| Compound | Symmetry | System | Functional | Remark | Result |
|---|---|---|---|---|---|
| Ta (111)/single-layer GaTe | - | - | ML-r2SCAN+rVV10 with HSE06 band edges | this method failed a lab check | electron barrier 1.22 eV |
| La6IrTa | P-31c | - | ML-r²SCAN | - | bulk modulus 34.5 GPa |
| Sc3SnCo4 | Pmmm | - | ML-r²SCAN | - | formation energy -0.34 eV/atom |
| Ba2YGeTe5 | Cmc2_1 | - | ML-r2SCAN+rVV10 | - | formation energy -1.43 eV/atom |
| Ba7La16Cu4MgPt4O40 | P1 | - | ML-r2SCAN+U | - | formation energy -2.95 eV/atom |
| CaTa/a-ZrO2 | - | - | ML-r²SCAN | a learned potential made the glass; this method failed a lab check | effective work function 3.54 eV |
| ZnSnO3 | R-3 | nitrogen-for-oxygen substitution | ML-r2SCAN with HSE06 band edges | further charges may be stable | transition level above valence band (0/-1) 2.29 eV |
| glassy (Y2O3)0.97(Nb2O5)0.03 | - | - | ML-r2SCAN+rVV10 | a learned potential made the glass | Young's modulus 112 GPa |
| cubic TaN (100) on cubic K2O (111) | - | - | ML-r2SCAN+rVV10 | this method failed a lab check | work of separation 0.39 J/m² |
| Nb2AlC–Si (100) interface | - | - | ML-r2SCAN with HSE06 band edges | this method failed a lab check | electron barrier 0.29 eV |
| β-Al0.25In0.25Ga1.5O3/β-Al1.25Ga0.75O3 on β-Al0.5Ga1.5O3(001) | - | - | an ML model of a dielectric-dependent hybrid+SOC | this method failed a lab check | electron barrier from the first layer into the second 1.15 eV |
| Os (0001) coating on LaB6 (111) | - | - | ML-r2SCAN+rVV10 | this method failed a lab check | work of separation 3.05 J/m² |
| amorphous Ta55Fe26B16Hf3 oxide | - | - | ML-r2SCAN+rVV10 | a learned potential made the glass | density 6.55 g/cm³ |
| Tl4Ta2Se11 | P-1 | (121) surface, from the bulk band edges | ML-HSE06 | - | ionization potential 5.30 eV |
| NaNbO3/BaxCa1−xHfO3 (x = 0.5) heterojunction, (001) orientation, at the in-plane lattice constant of SrTiO3 | - | - | an ML model of a dielectric-dependent hybrid+SOC | this method failed a lab check | electron barrier from the first layer into the second 2.34 eV |
| Sb (0001) coating on Na2O (110) | - | - | ML-r2SCAN+rVV10 | this method failed a lab check | work of separation 0.60 J/m² |
| VSbO5 | P2/c | (010) surface | ML-r2SCAN+rVV10 | - | ionization potential 8.54 eV |
| Si1−xGex (x = 0.78125)/Si0.6875Ge0.1875Sn0.125 heterojunction, (001) orientation, at the in-plane lattice constant of Si0.375Ge0.625 | - | - | ML-HSE06+SOC | this method failed a lab check | electron barrier from the first layer into the second -0.27 eV |
| largely disordered AlHf on amorphous HfO2 with 7 O/nm² between them | - | - | ML-r²SCAN | a learned potential made the glass | unrelaxed work of separation 3.11 J/m² |
| a-SiO2/a-HfO2 (oxide layer: 50% Ta + 50% Zr) | - | - | ML-r²SCAN | a learned potential made the glass; this method failed a lab check; the HfO2 is largely crystalline | threshold shift -0.115 V |
| Ca(BrO3)2 | P-3 | - | ML-r²SCAN | - | shear modulus 16.0 GPa |
| ZrB2–O-terminated diamond (110) interface | - | - | ML-r2SCAN with HSE06 band edges | this method failed a lab check | electron barrier 3.18 eV |
| solid solution of arsenic in iridium at a temperature of 400 K | - | - | ML-r²SCAN | - | free energy of segregation to grain boundaries -1.17 eV |
| bilayer Ta2OTe4 | - | - | ML-r2SCAN+rVV10 | this method failed a lab check | work of separation 0.326 J/m² |
| glassy Sr0.47Si0.46Al0.07O0.795N0.467 | - | - | ML-r²SCAN | a learned potential made the glass | predicted gap with tail states 2.79 eV |
| glassy Si48Se52 | - | - | ML-r2SCAN+D3 | a learned potential made the glass | formation energy -0.29 eV/atom |
| SrCa4Mn2CuAu4 | Pm | - | ML-PBEsol | - | resistivity at 300 K 41.4 μΩ cm |
| NaNbCrN4 | P2_1/m | - | ML-r²SCAN | - | formation energy -0.64 eV/atom |
| Zr3VO | Pm-3m | (111) surface | ML-r2SCAN+rVV10 | - | work function 4.20 eV |
| TiNb3Zn2Te4Se3 | Immm | - | ML-r2SCAN+rVV10 | - | shear modulus 42.3 GPa |
| tetragonal FePt (001) on tetragonal MoSi2 (001) | - | - | ML-r2SCAN+rVV10 | this method failed a lab check | work of separation 4.48 J/m² |
| amorphous Si74Ba11La8K7 oxide | - | - | ML-r2SCAN with HSE06's shift | a learned potential made the glass; this method failed a lab check | predicted Tauc gap 6.49 eV |